Machine-learning estimates, not calculations

According to ML-predicted HSE06, the silicon–gallium complex (SiSn–GaSn) in romarchite (tin(II) oxide) has a binding energy for EF at midgap (energy released on pairing) of 0.07 eV.
According to ML-HSE06, the sulfur–fluorine complex (SO–FO) in indium gallium zinc oxide in P2/m (an ordered alloy) has a binding energy for (F_O-S_O)^{5+} from F_O^{+} + S_O^{4+} (energy released on pairing) of -1.14 eV.
According to estimated HSE06, the niobium–chlorine complex (NbZr–ClO) in baddeleyite (zirconium(IV) oxide) has a binding energy for neutral pair from neutral constituents (energy released on pairing) of 1.07 eV.
According to ML-HSE06, the boron–arsenic complex (BSi–AsSi) in alpha-quartz silicon(IV) oxide in P3221 has a binding energy for (As_Si-B_Si)^{2-} from As_Si^{-} + B_Si^{-} (energy released on pairing) of -0.58 eV.
According to ML-predicted HSE06, the manganese–chromium complex (Mn_i–Cr_i) in diamond cubic elemental silicon has a binding energy for neutral pair from neutral constituents (energy released on pairing) of 0.93 eV.
At the surrogate HSE06 level, Ge on Al's site next to P on Al's site in α-Al2O3 in R-3c shows a binding energy for (Ge_Al-P_Al)^{+} from Ge_Al^{+} + P_Al^{0} (energy released on pairing) of 0.52 eV.
At the surrogate HSE06 level, the manganese–beryllium complex (MnGa–BeGa) in monoclinic gallium sesquioxide shows a binding energy for Fermi level at the host's own trapped hole's level (energy released on pairing) of -0.03 eV.
According to estimated HSE06, the nitrogen–phosphorus complex (N_i–P_Al) in zinc-blende aluminium arsenide in F-43m has a binding energy for (P_Al-N_i)^{+} from P_Al^{2+} + N_i^{-} (energy released on pairing) of 1.63 eV.